Within ML-r2SCAN, hexagonal intermetallic Co₅Ag₂Pd₅Au [P6₃mc, hexagonal] is found to have an ε′(633 nm) of -11.0.

Within ML-r2SCAN, tetragonal NaTiON [I4mm, tetragonal] is found to have a c-axis hole effective mass of 4.7 m_e.